Surrogate-model predictions

Crystal & Theory & Remark & Work per unit area to separate the interface into two free surfaces [J m⁻²] \\
\hline
P-4m2 Si3Ge(210) [diamond structure (310)] on P21/c As2S3(010) & surrogate r²SCAN+rVV10 & - & 1 \\
rhombohedral KYS2(0001) on top of hexagonal InGaO3(0001) & surrogate r²SCAN+rVV10 & - & 0.8 \\
cubic LaRh2(110) on top of cubic Cu3Au(110) & surrogate r²SCAN+rVV10 & - & 3.7 \\
hexagonal InGaO3(10-12) on top of orthorhombic RuSb2(101) & surrogate r²SCAN+rVV10 & - & 1.4 \\
C15 PrMg2(100) on top of cubic CsBr(110) & surrogate r²SCAN+rVV10 & this method failed a lab check: work of separation & 0.5 \\
hexagonal MgB2(10-11) on top of NaCl-type ThGe(100) & surrogate r²SCAN+rVV10 & - & 2 \\
cubic TiW(100) [bcc (100)] on top of tetragonal PdHg(111) & surrogate r²SCAN+rVV10 & - & 3.7 \\
cubic V3Sn(110) on top of fcc Al(111) & surrogate r²SCAN+rVV10 & - & 4.6 \\
R-3m Y2C(0001) on Pm-3n V3Sb(111) & surrogate r²SCAN+rVV10 & - & 2.4 \\
kagome CoSn(10-10) on top of tetragonal PbTiO3(100) & surrogate r²SCAN+rVV10 & this method failed a lab check: work of separation & 1.3 \\
cubic YB12(100) on top of hexagonal Nb2AlC(0001) & surrogate r²SCAN+rVV10 & - & 5 \\
bcc Mo(110) on top of monoclinic Ni3Sn4(100) & surrogate r²SCAN+rVV10 & - & 3.6 \\